Estimates for ideal, clean interfaces

{"compound": "P4/nmm PaAs2(001) on P63/mmc PdTe(10-10)", "method": "ML-r2SCAN+rVV10", "separation work [J/m2]": 0.67}